Compound  Space group  Case  Functional  Remark  Result
FeSb<sub>3</sub>O<sub>6</sub>(11-2)  Cc, no. 9  from the bulk band edges  ML-hybrid DFT (HSE06)  -  ionization potential (IP) 6.39 eV
LiSrYCl<sub>6</sub>  P-31c, no. 163  -  ML-hybrid DFT (HSE06)  -  predicted VBM–CBM gap 6.65 eV
solid solution of osmium in tantalum at a temperature of 400 K  -  -  ML-DFT (r2SCAN)  -  ΔG<sub>seg</sub> at grain boundaries -0.41 eV
melt-quenched amorphous B<sub>25</sub>Fe<sub>51</sub>Ga<sub>6</sub>Zr<sub>18</sub>  -  -  ML-DFT (r2SCAN)  a learned potential made the glass  density ρ 6.99 g/cm³
LaTaO4  C2/c  -  ML-DFT (r2SCAN)  -  ε(0) 22.5
glassy Si–H (88 at.% Si and 12 at.% H, ρ = 1.474 g/cm³)  -  -  ML-r²SCAN+rVV10  a learned potential made the glass  Young modulus 48.1 GPa
LuYGaPO<sub>7</sub>  Imma, no. 74  -  ML-DFT (r2SCAN)  -  formation energy from the elements -3.06 eV/atom
NaCaI3  I213  -  ML-DFT (r2SCAN)  -  formation energy from the elements -1.69 eV/atom